Formula & Space group & Functional & Splitting of the top two valence bands [eV] \\
\hline
MgGeF6 & P-4m2 & ML-r2SCAN meta-GGA & 0.00 \\
K4NaCl5 & R-3m & ML-r²SCAN+rVV10 & 0.00 \\
Mn(MoO4)2 & R3 & ML-r2SCAN meta-GGA & 0.01 \\
magnesium imide & Pnma & ML-r2SCAN meta-GGA & 0.01 \\
HgInS2Cl & P21/m & ML-r²SCAN+rVV10 & 0.01 \\
CaLaCuTeSe2 & Cmcm & ML-r²SCAN+rVV10 & 0.05 \\
NbVIr2Ge2 & Pm & ML-r2SCAN meta-GGA & 0.00 \\
Cs3MnSn2Cl9 & P-1 & ML-r²SCAN+rVV10 & 0.67 \\
Rb2Zr2O(CuO3)2 & P21/c & ML-r2SCAN meta-GGA & 0.00 \\
I3O4F & Cc & ML-r2SCAN meta-GGA & 0.06 \\
Rb2TeO3 & C2/m & ML-r2SCAN meta-GGA & 0.02 \\
Li2HgS8O26 & P21/c & ML-r2SCAN meta-GGA & 0.00 \\
CuSc5Se8 & F-43m & ML-r2SCAN meta-GGA & 0.00 \\
CaHo4Se7 & Pmn21 & ML-r²SCAN+rVV10 & 0.03 \\
Ga2SiF6 & Fdd2 & ML-r2SCAN meta-GGA & 0.25 \\
thallium tetrafluoroaluminate & I4/mcm & ML-r2SCAN meta-GGA & 0.15 \\
Sr3La2UN6 & C2/m & ML-r2SCAN meta-GGA & 0.03 \\
InTeSe & Fdd2 & ML-r2SCAN meta-GGA & 0.00 \\
C13H15N5O2S & P-1 & ML-r²SCAN+rVV10 & 0.03 \\
Sb(SeO3)F & P21/c & ML-r2SCAN meta-GGA & 0.00 \\
As3GaO6 & Cmc21 & ML-r²SCAN+rVV10 & 0.01 \\
C12H14AgN3O3Cr & Pc & ML-r²SCAN+rVV10 & 0.00 \\
Li3Ga(PO4)2 & Imm2 & ML-r2SCAN meta-GGA & 0.14 \\
FrKCdF4 & I4mm & ML-r2SCAN meta-GGA & 0.01 \\